tetragonal Pb4Al2O7 in P-42m
functional: ML-DFT (r2SCAN)
K_0: 36.3 GPa

tetragonal Lu2InSi2 in P4/mbm, (1 0 0) slab
functional: ML-DFT (r2SCAN)
E_surf: 1.01 J/m^2

orthorhombic MoNiAl3 in Cmmm
functional: ML-DFT (r2SCAN)
shear modulus G: 93 GPa

Pr2MnZrO6 in P21/c
functional: ML-r²SCAN+U and HSE06
static k value: 24.7

amorphous TiAlSiOxNy (Ti:Al:Si = 48:32:20, O:N = 80:20)
functional: an ML model of a learned potential
density (d): 3.54 g cm⁻³

monoclinic K8NbSnAs5 in C2/c
functional: ML-r²SCAN+rVV10
predicted band gap: 1.23 eV

monoclinic Cu2CdSnTe3O in Cm, neutral V_{Cu} center, Cu-rich conditions
functional: ML-DFT (r2SCAN)
E_f: 0.13 eV

MgAuO2 in Cmce
functional: ML-hybrid DFT (HSE06)
predicted band gap: 1.35 eV

CoAl(110) on CaO(110) (rock salt structure)
functional: ML-r²SCAN+rVV10 with HSE06 band edges
n-SBH: 1.98 eV

orthorhombic CaBi3O7 in Pnma
functional: ML-r²SCAN+rVV10
predicted band gap: 0.00 eV

monoclinic Sr2Sn3O8 in C2/m, O_{i} center
functional: ML-hybrid DFT (HSE06)
remark: further charges may be stable
(+/0) thermodynamic transition level above the valence band edge: 1.15 eV

hexagonal Ba5PdSn3 in P63/mcm
functional: ML-DFT (r2SCAN)
formation energy from the elements: -0.69 eV/atom